Read every value below as a machine-learned estimate of what the stated method would give, not as a calculation or measurement. Some random noise has been added.

With estimated HSE06, the pair binding energy (neutral charge states, negative if unbound) for Ru substituting for Ge with Mg occupying one Ge site as its nearest neighbour in Ge is about 0.83 eV.
The entry for Te on the Ge sublattice immediately neighbouring the Cr_i defect in Ge (Fd-3m) records the estimated HSE06 binding energy (neutral pair relative to its separate neutral parts, positive if bound) as 0.7 eV.
For the first-neighbour pair formed by Nb at a site normally held by Si and F at an interstitial site in Si, estimated HSE06 gives the neutral binding energy (referenced to the two isolated neutral defects, positive if pairing is favoured) as 2.28 eV.
Turning to the nearest-neighbour pair of an interstitial Fe atom and one Br atom in place of a host Ge atom in Ge (Fd-3m), the estimated HSE06 defect binding energy (pair and separate parts all uncharged, positive means bound) amounts to about 1.80 eV.
The entry for interstitial Pd added to a dopant-vacancy complex of composition GaV in germanium records the estimated HSE06 interstitial detachment energy (cost of moving the added interstitial far from the cluster, all species neutral) as 3.4 eV.
The estimated HSE06 result for the sequential binding energy (energy with which the preformed neutral cluster holds one further neutral interstitial) of one Au atom in an interstitial position held at the vacancy-centred SbV cluster in Ge (Fd-3m) is 4.10 eV.
For the defect formed when a single Si vacancy captures one S atom in an interstitial position in SiGe, the association energy (energy released on pairing, with all species neutral) at the estimated HSE06 level of theory is 3.4 eV.
In the case of the 1NN complex of Sb on a host lattice site with Ru substituting for Ge in germanium, the binding energy (neutral pair relative to its separate neutral parts, positive if bound) from estimated HSE06 is about 1.1 eV.
For SiGe, ordered as zinc blende (the real alloy is random) containing Y occupying one Si site and Hf at a site normally held by Si as nearest neighbours, estimated HSE06 gives the binding energy (cost of moving the two defects far apart, all species neutral) as 1.6 eV.
The value we adopt for the estimated HSE06 pairing energy (isolated neutral defects minus neutral pair, positive if bound) of W on a host lattice site directly beside a single Ru atom replacing Si in silicon is 1.4 eV.
